Calculated results with some random noise added

1. wurtzite GaN (P63mc), C_Ga-H_i complex: approximate HSE06 pair binding energy at total charge +2 1.63 eV
2. h-BN (P63/mmc), 1NN complex of the Si_B substitutional defect with the Al-on-B substitution: approximate HSE06 fixed-charge binding energy (q = -1) 1.13 eV
3. zinc-blende GaAs (F-43m), N on As's site next to Te on As's site: approximate HSE06 binding energy (positive if they attract) (between neutral defects) -0.34 eV
4. 4H-SiC, Mg_Si-S_C pair: approximate HSE06 binding energy of the neutral pair 6.42 eV
5. wurtzite AlN, complex of substitutional Hf on the Al sublattice and interstitial N: approximate HSE06 complex binding energy for total charge -2 3.12 eV
6. Hf0.5Zr0.5O2 in hafnia's polar orthorhombic form, with Hf and Zr in alternate (001) planes, Sr atom occupying a Hf site next to Y in place of one Zr atom: approximate HSE06 pair binding energy (Sr_Hf(0) + Y_Zr(-1) → Sr_Hf–Y_Zr(-1)) 0.33 eV
7. rutile GeO2 (P42/mnm), nitrogen in place of one oxygen atom paired with a H_i interstitial: approximate HSE06 binding energy (positive if they attract) (between neutral defects) 3.46 eV
8. 2H-WSe2, Cl on Se's site next to Ta on W's site: approximate HSE06 binding energy with pair and constituents neutral 1.87 eV
9. m-ZrO2, C on O's site next to Sr on Zr's site: approximate HSE06 binding energy associated with C_O(+1) + Sr_Zr(-2) → C_O–Sr_Zr(-1) 1.13 eV
10. θ-Al2O3, N on the O sublattice immediately neighbouring the N_O substitutional defect: approximate HSE06 complex binding energy, N_O(+1) + N_O(+1) → N_O–N_O(+2) 2.33 eV
11. cubic InP (F-43m), nearest-neighbour configuration of the In vacancy and the Si-on-In substitution: approximate HSE06 (remark: Si_In–v_In can rearrange into a lower defect; v_In can rearrange into a lower defect) binding energy (positive if they attract) (Si_In(+1) + v_In(-3) → Si_In–v_In(-2)) 0.6 eV
12. bulk 2H-MoS2, one P atom in place of a host S atom immediately neighbouring one F atom in place of a host S atom: approximate HSE06 energy lowering upon pairing, F_S(0) + P_S(-1) → F_S–P_S(-1) -0.05 eV
13. o-HfO2 (Pca21), C_O substitution paired with Ti at a Hf site: approximate HSE06 energy lowering upon pairing, C_O(-2) + Ti_Hf(-1) → C_O–Ti_Hf(-3) -0.22 eV
14. beta-Si3N4, vacancy of Si next to interstitial O: approximate HSE06 (remark: the host may rearrange around v_Si–O_i(-6); v_Si–O_i(-6) may not be converged; v_Si–O_i can rearrange into a lower defect; v_Si(-4) may not be converged; v_Si can rearrange into a lower defect; the host may rearrange around O_i(-2)) binding energy (positive if they attract) (v_Si(-4) + O_i(-2) → v_Si–O_i(-6)) -2.11 eV
15. diamond, B_C-Ge_C pair: approximate HSE06 pair binding energy for a Fermi level at the conduction band's bottom -1.06 eV
16. germanium, Ga_Ge substitution beside Al in place of one Ge atom: approximate HSE06 binding energy associated with Al_Ge(-1) + Ga_Ge(-1) → Al_Ge–Ga_Ge(-2) -0.88 eV
17. α-CaF2, La_Ca-Na_Ca pair: approximate HSE06 energy lowering upon pairing, La_Ca(+1) + Na_Ca(0) → La_Ca–Na_Ca(+1) 0.12 eV
18. c-In2O3, Mg-on-In substitution next to one W atom in place of a host In atom: approximate HSE06 E_B (neutral) 3.38 eV
19. anatase TiO2, F_O-Y_Ti pair: approximate HSE06 binding energy (positive if they attract) (Fermi level at the conduction band's bottom) 0.29 eV
20. HfSiO4 (I41/amd), H_i defect and a vacancy on the Hf sublattice side by side: approximate HSE06 (remark: v_Hf–H_i(-5) may not be converged; v_Hf(-4) may not be converged) binding energy for v_Hf(-4) + H_i(-1) → v_Hf–H_i(-5) -0.76 eV
21. zincite (ZnO), missing Zn atom beside Al replacing a Zn atom: approximate HSE06 binding energy (attraction positive) for Al_Zn(+1) + v_Zn(-2) → Al_Zn–v_Zn(-1) 0.89 eV
22. β-Ga2O3, first-neighbour pair formed by the Ge_Ga substitutional defect and Be substituting for Ga: approximate HSE06 complex binding energy for total charge 0 0.49 eV
23. hexagonal La2O3, Y replacing a La atom next to a La vacancy: approximate HSE06 (remark: the host may rearrange around Y_La–v_La(0); the host may rearrange around v_La(0)) binding energy for Y_La(0) + v_La(0) → Y_La–v_La(0) -0.13 eV
24. cuprite Cu2O, one Mg atom in place of a host Cu atom adjacent to Mg at a site normally held by Cu: approximate HSE06 (remark: the host may rearrange around Mg_Cu–Mg_Cu(0)) binding energy when E_F lies at mid-gap 0.51 eV
25. alpha-quartz SiO2 (P3221), Hf on Si's site next to N on O's site: approximate HSE06 binding energy, neutral complex from neutral partners 0.05 eV
26. InGaZnO4 (P2/m), nearest-neighbor pair of a Mg atom occupying a Zn site and Al replacing a Ga atom, an ordered alloy: approximate HSE06 stabilization energy of the pair in Al_Ga(0) + Mg_Zn(0) → Al_Ga–Mg_Zn(0) -0.22 eV